Approximate values: calculated results with some random noise added.

At the approximate HSE06 hybrid DFT level, the E_bind (neutral pair from neutral constituents, > 0 is attractive) for the H-vacancy pair (Hᵢ–V_Ga) in zinc-blende GaAs (remark: v_Ga–H_i can rearrange into a lower defect; v_Ga can rearrange into a lower defect) is 2.74 eV.
When K0.5Na0.5Nb0.5Sb0.5O3/PbHf0.5Ti0.5O3 on K0.5Na0.5Nb0.5Sb0.5O3(001) (remark: this method failed a lab check: barrier for electrons) is treated with approximate dielectric-dependent hybrid+SOC, the band offset CBM(PbHf₀.₅Ti₀.₅O₃) − CBM(K₀.₅Na₀.₅Nb₀.₅Sb₀.₅O₃) is -0.5 eV.
Applied to interstitial B in the amorphous film of an a-Ti₀.₃₃(Si,Ge)0.67/Si₀.₅Ge₀.₅ contact (site 2, coordinated by 1 Ti, sample 4), approximate r2SCAN (Ansatz, unrelaxed, k points: 4) gives the ΔSBH for electrons as 0.0 eV.
What does approximate HSE06 hybrid DFT give for the E_bind (Fermi energy at mid-gap, > 0 is attractive) of the vacancy-F pair (V_O–F_O) in monoclinic ZrO₂ (P2₁/c)? -0.2 eV.
The approximate HSE06 hybrid DFT transition level ε(2-/0) measured from the VBM for the vacancy-Be pair (V_In–Be_Ga) in CuAu-I ordered InGaAs₂ (P4̄m2, compositionally ordered alloy) (remark: Be_Ga–v_In(0) can rearrange into a lower defect; the host may rearrange around Be_Ga–v_In(0); Be_Ga–v_In can rearrange into a lower defect) is about 0.24 eV.
Within the approximate r2SCAN+rVV10 with HSE06 band edges approximation, the band offset VBM(WTeSe) − VBM(MoSSe) for MoSSe/WTeSe bilayer (remark: this method failed a lab check: barrier for holes) takes the value about 0.01 eV.
For the crystalline IrNb–a-ZrO₂ interface (remark: a learned potential made the glass), the unrelaxed W_sep expected from approximate r2SCAN meta-GGA is 4.2 J m⁻².
Q: What is the approximate r2SCAN meta-GGA E_rel (Ga site, In₀.₅Ga₀.₅P interior, main interface site = 0) for Fe in place of Al, Ga or In at the interface of In0.5Al0.5P on In0.5Ga0.5P(001) (1.55×10¹⁴ per cm²)? A: -0.02 eV.
For the H-Zr pair (Hᵢ–Zr_Si) in alpha-quartz SiO₂ (P3₂21), the metastable transition level ε(0/1+) measured from the VBM at the approximate r2SCAN meta-GGA level of theory is about 4.59 eV.
What does approximate LDA (Quantum ESPRESSO, on a learned potential's structure) give for the average segregation energy per defect of a Σ5(210) grain boundary in Cu, second form, with S in hole 2? about -0.59 eV.
For the activation energy of diffusion of Ag migration by the vacancy mechanism in Co (P63/mmc, hcp, on Co's site, paired with a vacancy of Co), approximate r2SCAN meta-GGA yields about 1.91 eV.
Approximate HSE06+SOC puts the energy change on segregation from the bulk for the C dopant occupying Si site 3 in plane 1 of an amorphous Co₀.₅₀Si₀.₅₀ contact to Si (3 Co and 2 Si nearest neighbors, sample 4) at about 0.8 eV.
System: the vacancy-N pair (V_O–N_O) in bixbyite In₂O₃ (remark: the host may rearrange around N_O–v_O(+6); N_O–v_O(+6) may not be converged; the host may rearrange around N_O–v_O(+4)); functional: approximate r2SCAN meta-GGA; transition level ε(4+/6+) measured from the VBM: about -0.47 eV.
Going by approximate HSE06+SOC, the ΔSBH for electrons for B replacing Ge at site 6 of an amorphous Ti₀.₅₀(Si,Ge)0.50 film in contact with Si₀.₅Ge₀.₅ (sample 4, coordination: 7 Ti, 1 Ge, 1 Si) should be about 0.13 eV.
